Within ML-HSE, Ca8As3PI4 (R-3m) is found to have an estimated electronic band gap of 2.21 eV.

Nickel replacing magnesium in Mg2Cd2TeSe3 (C2) was studied in ML-HSE (remark: further charges may be stable), where its acceptor level (-1/0) above Ev equals 1.92 eV.

Within an ML model of the study of a defect (r2SCAN, against HSE06's band edges), aluminum in an interstitial position in BaO (Fm-3m) (remark: further charges may be stable) is found to have an E_f(defect) at EF = (EV + EC)/2 for the most favorable chemical potentials of -1.08 eV.

Within ML-r2SCAN+rVV10, Li4HoMgP3 (P-3m1) is found to have an effective hole mass of 0.47 mₑ.

A neutral Ga vacancy in Ba3SrGa4SnPt3 (P3m1) (Ga-rich) was studied in ML-r²SCAN, where its defect formation enthalpy ΔHf equals 1.35 eV.

Within ML-r²SCAN, a (10-14)-oriented surface of Hf2In8C (R-3m) is found to have an energy of oxygen adsorption with the regularized-restored SCAN (r²SCAN) functional of -1.30 eV.

Within an ML model of a dielectric-dependent hybrid with spin–orbit coupling, the β-(Al0.375Ga0.625)2O3/β-(Al0.625Ga0.375)2O3 heterojunction, pseudomorphic on β-Al0.5Ga1.5O3(−201) (remark: this method failed a lab check) is found to have an Ev(β-Al0.75Ga1.25O3) - Ev(β-Al1.25Ga0.75O3) of 0.17 eV.

Within ML-r2SCAN with hybrid band edges, amorphous Ta0.6Si0.4O2.3 on GaAs (remark: a learned potential made the glass; this method failed a lab check) is found to have a conduction band offset (CBO, Ta0.6Si0.4O2.3 relative to GaAs) of 1.48 eV.

BaV2O4 (Pmmn) was studied in ML-HSE, where its estimated electronic band gap equals 2.55 eV.

Within ML-HSE, the sulfur self-interstitial in B2W3S12 (Pbcn) (remark: further charges may be stable) is found to have a donor level (0/+1) above Ev of 0.36 eV.

Within ML-r2SCAN+rVV10, the neutral cadmium vacancy in Ba2Cd8Te3Se4S3 (Cc) (Cd-rich growth conditions) is found to have a defect formation enthalpy ΔHf of 2.57 eV.

Within ML-r2SCAN+rVV10, PtSb(10-10) with a PdGe(101) overlayer (remark: this method failed a lab check) is found to have an ideal work of separation of 1.67 J m-2.